# Estimates from a network trained on simulations for known or invented materials

ML-PBEsol with spin–orbit coupling gives ThPd (space group Cmcm) a ρ(300 K) of 21.8 μΩ cm.
ML-r2SCAN with HSE06 band edges gives a TiTe/Si (111) stack, with Se segregated at the interface (remark: this method failed a lab check) an n-type Schottky barrier height of 0.31 eV.
ML-DFT (r2SCAN) gives C5H7Cl3O (space group P21/c) (at 300 K) a k_L (no isotope scattering) of 1.13 W/m·K.
ML-r2SCAN+rVV10 with HSE06 band edges predicts that the CaCO₃ (101̄4) (calcite structure)–Hf (0001) interface has an n-type Schottky barrier height of 2.46 eV.
ML-r2SCAN+rVV10 gives a cubic LiBr (100)/cubic NaBr (100) stack, lattice match 2 (remark: this method failed a lab check) an ideal work of separation of 0.28 J m⁻².
ML-HSE06 with spin–orbit coupling predicts that the InP/In₀.₁₂₅Al₀.₆₈₇₅Ga₀.₁₈₇₅As heterojunction on Al₀.₈₇₅Ga₀.₁₂₅As(001) (remark: this method failed a lab check) has a conduction band lineup (In₀.₁₂₅Al₀.₆₈₇₅Ga₀.₁₈₇₅As measured from InP) of 0.47 eV.
ML-DFT (r2SCAN) gives Ti with Mn in solid solution (600 K) a free energy change per solute atom on segregation from the bulk to grain boundaries of -0.17 eV.
ML-hybrid DFT (HSE06) predicts that AlGa₇Sb₄As₄ (space group P2) has a predicted bandgap of 1.08 eV.
ML-DFT (r2SCAN) gives a ZrBi/ZnTe (001) stack an interfacial energy γ of 0.31 J m⁻².
ML-hybrid DFT (HSE06) gives an Ag vacancy (V_Ag) in InAg₂BSe₄ (space group I4̄) (remark: further charges may be stable) an acceptor ionization energy (0/-1) of 0.04 eV.
ML-DFT (r2SCAN) predicts that the (101̄0) face of Ga₃PdSr₂ (space group P6̄m2) has a surface energy σ of 0.93 J m⁻².
ML-DFT (r2SCAN) gives V₃Sn/HfSiO₄ (remark: a learned potential made the glass; this method failed a lab check) an EWF of 4.35 eV.
ML-r2SCAN with HSE06 band edges predicts that a ScSi/H-terminated diamond (001) stack (remark: this method failed a lab check) has an n-type Schottky barrier height of 4.36 eV.
ML-DFT (r2SCAN) gives the (0001) face of Bi₂Ti₂C₃O (space group P3̄m1) a work function Φ of 3.70 eV.
ML-DFT (r2SCAN) predicts that Nb4Ru2C (space group Fd-3m) (remark: without LO-TO splitting) has a top zone-centre optical mode of 587 cm^-1.
ML-DFT (r2SCAN) gives the (101̄4) face of Mg₈Si₄NiRh₃ (space group P3̄m1) a surface energy σ of 1.21 J m⁻².
ML-DFT (r2SCAN) predicts that NbCr2Ni9 (space group P4/mmm) has an α_V/3 at 300 K of 10.1 ppm/K.
an ML model of a dielectric-dependent hybrid with spin–orbit coupling predicts that SrGeO3/SrTiO3 on Ba0.5Pb0.5Hf0.75Sn0.25O3(001) (remark: this method failed a lab check) has a conduction band lineup (SrTiO₃ measured from SrGeO₃) of 1.30 eV.
ML-DFT (r2SCAN) predicts that Co₂NbC₂ (space group I4/mmm) has a K_0 of 270 GPa.
ML-hybrid DFT (HSE06) gives substitutional Mg on the Ba site (Mg_Ba) in barium monoselenide (space group P6₃mc) (remark: further charges may be stable) a donor level (+1/0) above E_v of 0.19 eV.
ML-r2SCAN with hybrid band edges gives amorphous Tb0.7Ta0.3O1.8 on GaN (remark: a learned potential made the glass; this method failed a lab check; 4f levels left out) an electron injection barrier of 1.62 eV.
ML-r2SCAN and r2SCAN+rVV10 gives MgBaTe₂ (space group R3̄m) a static dielectric constant κ of 18.0.
ML-DFT (r2SCAN) gives Co₈₅La₁₃Al₂ metallic glass (remark: a learned potential made the glass; the modulus is about 15% above a fully relaxed glass's) an elastic modulus of 97 GPa.
ML-r2SCAN+rVV10 gives the BaSO₄ (100) (baryte structure)–CuAu (101) interface (remark: this method failed a lab check) an ideal work of separation of 0.47 J m⁻².
ML-DFT (r2SCAN) gives a-Se₄₅Te₃₆Sc₁₉ (remark: a learned potential made the glass) a static dielectric constant of 23.2.
ML-r2SCAN+rVV10 gives C₁₅H₁₁ClO₂ (space group C2/c) an isotopically pure average lattice thermal conductivity at 300 K (r2SCAN, BTE) of 1.56 W/m·K.
ML-r2SCAN+rVV10 gives ZnCuSr₂ (space group R3m) a modulus of rigidity of 8.3 GPa.
ML-r2SCAN with HSE06 band edges predicts that a VB₂/GaAs (110) stack (remark: this method failed a lab check) has an n-type Schottky barrier height of 0.46 eV.
ML-r2SCAN+rVV10 with HSE06 band edges predicts that P-6m2 InSe(0001) on Pnma YCuS2(100) has a valence band lineup (InSe measured from YCuS₂) of 0.40 eV.
ML-r2SCAN+rVV10 with HSE06 band edges predicts that Re(0001) on Sn-ended SrSnO3(010) (orthorhombic perovskite structure) has an n-type Schottky barrier height of 0.72 eV.
ML-DFT (r2SCAN) gives crystalline Sc₃HfN₄/ZrO₂ (remark: a learned potential made the glass; this method failed a lab check) an EWF of 3.54 eV.
ML-hybrid DFT (HSE06) gives the (011̄3) face of Hf₂Al₂Sc₅CsN₁₀ (space group P3̄m1) (from the bulk band edges) a VBM depth below vacuum of 3.92 eV.